Estimated by a model fitted to DFT

Crystal & Space group & System & Theory & Remark & Result \\
\hline
monoclinic HfO2 & - & tungsten-phosphorus pair (W_Hf–P_Hf) & ML-predicted HSE & shallow levels aren't counted & transition level above valence band (+2/+1) 3.56 eV \\
4H-SiC & P63mc, No. 186 & tellurium-ruthenium pair (Te_Si–Ru_Si) & surrogate HSE & - & binding energy (positive if they attract) (between neutral defects) 1.21 eV \\